Neural-network predictions for known or invented materials (not calculations)

Calculations on the (10-11) surface plane of Ca<sub>3</sub>Mn<sub>2</sub> (R-3) with ML-DFT-PBEsol yield a surface formation energy of 0.63 J m⁻².
Calculations on NaTaO<sub>3</sub>/LaScO<sub>3</sub> on KNbO<sub>3</sub>(001) with an ML model of a dielectric-dependent hybrid with spin–orbit coupling (remark: this method failed a lab check) yield a conduction band offset of the second layer with respect to the first layer of 2.27 eV.
Calculations on NdHg(100) grown on Pt<sub>2</sub>Si(100) with ML-r2SCAN+rVV10 (remark: this method failed a lab check) yield a work per unit area to separate the interface into two free surfaces of 3.53 J m⁻².
Calculations on Cs<sub>7</sub>KFe<sub>4</sub>F<sub>20</sub> (C2) with ML-r2SCAN+U and HSE06 yield an electronic contribution to the dielectric constant of 2.22.
Calculations on Ni on Mg's site in MgCd3Te4 (Amm2) with ML-r2SCAN+rVV10 with HSE06 band edges (remark: further charges may be stable) yield a charge-state transition level (0/-) referenced to the VBM of 1.34 eV.
With ML-DFT (r2SCAN), we obtain for the (20-1) surface plane of Cr<sub>3</sub>Pt<sub>4</sub> (P2/m) a surface formation energy of 1.95 J m⁻².
Calculations on amorphous Ag31Sb16Se53 with ML-r2SCAN+rVV10 (remark: a learned potential made the glass) yield a ΔE<sub>form</sub> of -0.10 eV atom⁻¹.
With ML-DFT (r2SCAN), we obtain for Ca<sub>3</sub>Mg<sub>4</sub>Zn<sub>4</sub> (I-43m) an estimated bandgap energy of 0.00 eV.